Estimates, from a fitted model

ML-estimated volume per atom [Å³ per atom]
LuH2Cl0.7F0.3O2 = 11.11
TiGaH7Br4C6 = 16.12
K2P2Os3S3O21 = 13.60
As4Ba2H6MnO16 = 12.30
AsBaO = 23.8
B8Mn4Nb7 = 11.20
Ru2H6PbCF2O10 = 11.16
Si2Sn8PtS14 = 24.0
Na0.06K0.94P = 28.1
Cs2MgS2 = 33.2
CdZrO0.21S2.79 = 21.5
Pr4Ge2S3O7 = 16.55
BaHfTa2O8 = 13.88
PrSY = 26.2
FH3NaO3P = 11.20
Nb3O9Y = 12.32
monoclinic AsClLa4O8 (P21/c, No. 14) = 16.47
orthorhombic B3NiV (Cmcm, No. 63) = 8.03
Cl3CrF9N3 = 16.53
NOSrY = 15.71
Cd2GeSe4 = 26.4
CuS3SrTm = 21.3
BaCd(CO3)2 = 13.27
CuLi3 = 15.84
Co2Cu2H2O11S2 = 10.64
Nd2GeSeO4 = 15.85
Mg2Rh5SiB2 = 12.38
hexagonal Mn2.772Fe2.268Si2.44Al0.52 (P63/mcm, No. 193) = 12.01
Fe2O6S = 11.39
hexagonal AuLaSi (P-6m2, No. 187) = 22.9
Al2Sc0.04Cu0.96 = 14.90
K2GeP2 = 28.4